# Estimates from a network trained on simulations for materials that may not exist

| crystal | theory | remark | result |
|---|---|---|---|
| glassy 60Ta2O5–40Al2O3 (mol%) | ML-r²SCAN+rVV10 | a learned potential made the glass | energy of formation ΔE_f -3.08 eV atom⁻¹ |
| amorphous Si58P22Ga10Zr10 oxide | ML-r²SCAN+rVV10 | a learned potential made the glass | mass density ρ_m 2.68 g/cm^3 |